Q: What does ML-HSE06 hybrid DFT give for monoclinic AsSb2Se2 (C2/m, No. 12)?
A: The predicted band gap Eg is 0.3 eV.

Q: What does ML-HSE06 hybrid DFT give for Yb2GeSeS3 (Amm2)?
A: The predicted band gap Eg is 1.2 eV.

Task: estimate the ML-HSE06 hybrid DFT result for orthorhombic F7RbZnZr (Cmcm, No. 63).
Answer: predicted band gap Eg 7.8 eV

Q: What does ML-HSE06 hybrid DFT give for monoclinic CaSe6Sr2Ta (C2/m, No. 12)?
A: The predicted band gap Eg is 0.0 eV.

Q: What does ML-HSE06 hybrid DFT give for Rb4NaTl3Br8 (R-3m)?
A: The predicted band gap Eg is 4.3 eV.

Q: What does ML-DD-RSH-CAM with spin-orbit coupling give for monoclinic Ca7NbO32Sn16 (Cm, No. 8)?
A: The predicted band gap Eg is 2.2 eV.

Task: estimate the ML-HSE06 hybrid DFT result for orthorhombic GeSe4TaV (Pbcm, No. 57).
Answer: predicted band gap Eg 0.5 eV

Q: What does ML-HSE06 hybrid DFT give for cubic Ba2S6TiZr (Fm-3m, No. 225)?
A: The predicted band gap Eg is 0.8 eV.

Q: What does ML-HSE06 hybrid DFT give for monoclinic C2F5LaN4Ra3 (Cm, No. 8)?
A: The predicted band gap Eg is 5.1 eV.

Task: estimate the ML-DD-r2SCANH with spin-orbit coupling result for rhombohedral B2BiO6Sc (R-3, No. 148).
Answer: predicted band gap Eg 5.7 eV

Q: What does ML-HSE06 hybrid DFT give for orthorhombic O4TiV (Cmmm, No. 65)?
A: The predicted band gap Eg is 2.2 eV.

Q: What does ML-GW (G0W0@r2SCAN) give for orthorhombic Hf2Pb3S7 (Ccce, No. 68)?
A: The predicted band gap Eg is 2.0 eV.

Task: estimate the ML-HSE06 hybrid DFT result for triclinic Al7O48ReY24 (P1, No. 1).
Answer: predicted band gap Eg 2.2 eV

Q: What does ML-HSE06 hybrid DFT give for Ba3ZnGeN4 (Pnna)?
A: The predicted band gap Eg is 2.3 eV.

Task: estimate the ML-HSE06 hybrid DFT result for rhombohedral AgHg2S12Te6 (R3m, No. 160).
Answer: predicted band gap Eg 0.0 eV

Task: estimate the ML-HSE06 hybrid DFT result for monoclinic Ag2HfMo4O22Ti2 (C2/c, No. 15).
Answer: predicted band gap Eg 1.9 eV

Task: estimate the ML-HSE06 hybrid DFT result for rhombohedral Ba4Ge2O12SnZr (R-3m, No. 166).
Answer: predicted band gap Eg 4.1 eV

Task: estimate the ML-HSE06 hybrid DFT result for monoclinic LaRbSe4 (C2/c, No. 15).
Answer: predicted band gap Eg 1.6 eV

Q: What does ML-HSE06 hybrid DFT give for monoclinic B7C2N7 (Cm, No. 8)?
A: The predicted band gap Eg is 3.2 eV.

Task: estimate the ML-HSE06 hybrid DFT result for trigonal Cd2Cl9MnRb3 (P-3m1, No. 164).
Answer: predicted band gap Eg 3.2 eV

Q: What does ML-HSE06 hybrid DFT give for C7H12CuN5S3 (P21/m)?
A: The predicted band gap Eg is 4.1 eV.

Task: estimate the ML-HSE06 hybrid DFT result for Ca4TiRuO8 (Cmmm).
Answer: predicted band gap Eg 1.8 eV

Q: What does ML-HSE06 hybrid DFT give for hexagonal ScTe2 (P63mc, No. 186)?
A: The predicted band gap Eg is 0.0 eV.

Q: What does ML-HSE06 hybrid DFT give for YbVO4 (Cmc21)?
A: The predicted band gap Eg is 3.9 eV.

Task: estimate the ML-evGW0 result for orthorhombic KLi2P (Pmmn, No. 59).
Answer: predicted band gap Eg 2.4 eV

Q: What does ML-HSE06 hybrid DFT give for monoclinic Ba3La15Pt2Se19 (C2/m, No. 12)?
A: The predicted band gap Eg is 0.0 eV.

Q: What does ML-DD-r2SCANH with spin-orbit coupling give for monoclinic BeLiN4ScW (Pc, No. 7)?
A: The predicted band gap Eg is 4.1 eV.

Task: estimate the ML-HSE06 hybrid DFT result for tetragonal O32PbTi15 (P-4m2, No. 115).
Answer: predicted band gap Eg 3.4 eV

Q: What does ML-G0W0 with spin-orbit coupling give for Ga3BAs4 (I-42m)?
A: The predicted band gap Eg is 1.6 eV.

Task: estimate the ML-HSE06 with spin-orbit coupling result for monoclinic Ce4SeTe5 (Cm, No. 8).
Answer: predicted band gap Eg 1.4 eV

Task: estimate the ML-HSE06 hybrid DFT result for cubic F10RbY3 (Fm-3m, No. 225).
Answer: predicted band gap Eg 9.3 eV

Task: estimate the ML-HSE06 hybrid DFT result for NaCdScF6 (P42/mcm).
Answer: predicted band gap Eg 7.4 eV